Output of a DFT surrogate for possibly hypothetical materials (not calculations)

We ran ML-r2SCAN on SmPd2As2 (space group I4/mmm) and found that its phonon free energy at 100 K is 15 meV atom⁻¹.
We ran ML-r2SCAN on BaAl2TeO6 (space group C2/c) and found that its phonon free energy at 100 K is 70 meV atom⁻¹.
We ran ML-r2SCAN on LaBe2 (space group Imma) and found that its phonon free energy at 100 K is 47 meV atom⁻¹.
We ran ML-r2SCAN on MgCd5Cu6P26 (space group P-3m1) and found that its phonon free energy at 100 K is 42 meV atom⁻¹.
We ran ML-r2SCAN+rVV10 on BrF (space group Pnma) and found that its phonon free energy at 100 K is 26 meV atom⁻¹.
We ran ML-r2SCAN on Tl6CoSe4 (space group P63mc) and found that its phonon free energy at 100 K is 0 meV atom⁻¹.
We ran ML-r2SCAN on Sm3Cr2H5S7 (space group P6_3/mmc) and found that its phonon free energy at 100 K is 89 meV atom⁻¹.
When AlW2MoO8 (space group P2/c) is calculated with ML-r2SCAN, the phonon free energy at 100 K is 74 meV atom⁻¹.
When W6Bi2O (space group I4/mmm) is calculated with ML-r2SCAN, the phonon free energy at 100 K is 26 meV atom⁻¹.
When InAsO4 (space group I41/a) is calculated with ML-r2SCAN, the phonon free energy at 100 K is 73 meV atom⁻¹.
We ran ML-r2SCAN on PbFCl-type NdSF and found that its phonon free energy at 100 K is 37 meV atom⁻¹.
When BeScAlTiO6 (space group P2_1/c) is calculated with ML-r2SCAN, the phonon free energy at 100 K is 85 meV atom⁻¹.
We ran ML-r2SCAN on ZnGa2SnP4 (space group P4mm) and found that its phonon free energy at 100 K is 40 meV atom⁻¹.
We ran ML-r2SCAN+rVV10 on KSbO2 (space group C2/c) and found that its phonon free energy at 100 K is 45 meV atom⁻¹.
We ran ML-r2SCAN on Ti4VGe3 (space group P-31m) and found that its phonon free energy at 100 K is 38 meV atom⁻¹.
We ran ML-r2SCAN on Yb3PrSc5SeS10 (space group P4/mmm) and found that its phonon free energy at 100 K is 32 meV atom⁻¹.
When Lu3Au3As4 (space group Cc) is calculated with ML-r2SCAN, the phonon free energy at 100 K is 12 meV atom⁻¹.
We ran ML-r2SCAN+U on Ta9Ni3WO27 (space group P6_3/m) and found that its phonon free energy at 100 K is 67 meV atom⁻¹.
When ScSb (space group Fm-3m) is calculated with ML-r2SCAN+rVV10, the phonon free energy at 100 K is 24 meV atom⁻¹.
When Ba2FeVO (space group P2_1/m) is calculated with ML-r2SCAN+rVV10, the phonon free energy at 100 K is 25 meV atom⁻¹.
When Ba2GaO3 (space group P-1) is calculated with ML-r2SCAN+U, the phonon free energy at 100 K is 39 meV atom⁻¹.
When Mg3BeS4 (space group Pmn2_1) is calculated with ML-r2SCAN, the phonon free energy at 100 K is 51 meV atom⁻¹.
When La2Te2O7 (space group I4_1/a) is calculated with ML-r2SCAN+U, the phonon free energy at 100 K is 52 meV atom⁻¹.
We ran ML-r2SCAN+rVV10 on HfAs2O7 (space group C2) and found that its phonon free energy at 100 K is 75 meV atom⁻¹.